Surrogate-model predictions

[ML-estimated r2SCAN+rVV10] orthorhombic Cr3C2(100) covered by C15 PrPt2(100): ideal work of separation = 3.89 J m⁻²
[ML-estimated r2SCAN+rVV10] cubic Ir(110) covered by cubic LaPd3(100): ideal work of separation = 4.11 J m⁻²
[ML-estimated r2SCAN+rVV10] hexagonal C(0001) covered by cubic Laves phase PrMg2(111): ideal work of separation = 0.78 J m⁻²
[ML-estimated r2SCAN+rVV10] rhombohedral ZnPtF6(01-12) covered by cubic SiGe(110): ideal work of separation = 1.57 J m⁻²